Machine-learning estimates, not calculations

surrogate r2SCAN+rVV10 predicts that P6<sub>3</sub>/mmc Hf(10-10) covered by P4/mmm FePd(101) has a work of separation of 4.03 J/m².
surrogate r2SCAN+rVV10 gives Fm-3m Au(111) on F-43m CuCl(111)A (remark: this method failed a lab check: work of separation) a work of separation of 0.56 J/m².
surrogate r2SCAN+rVV10 gives R-3m PdCoO<sub>2</sub>(0001) covered by R-3m As(0001) a work of separation of 2.89 J/m².
surrogate r2SCAN+rVV10 predicts that a film of Sb(0001) on Ti-terminated Ti<sub>2</sub>AlC(0001) (211 MAX structure) (remark: this method has passed no lab check, and failed one on pairs that react) has a work of separation of 2.26 J/m².